Estimated by a model fitted to DFT

crystal	space group	case	functional	remark	result
alpha-quartz SiO2	P3221	F on O's site next to interstitial O	ML-HSE06	shallow levels aren't counted	ε(0/-1) referenced to the valence band edge 2.4 eV
sinoite (Si2N2O)	-	As_O-Se_N pair	estimated HSE06	-	Fermi-level-dependent binding energy at the conduction band's bottom -0.08 eV
GaN	-	Te atom at an interstitial site with charge +4, wurtzite	estimated HSE06	-	kinetic barrier to long-range diffusion 1.9 eV
diamond	-	complex of substitutional B on the C sublattice and a V_C vacancy	ML-HSE06	shallow levels aren't counted	transition level for 0/-1 relative to the VBM 1.56 eV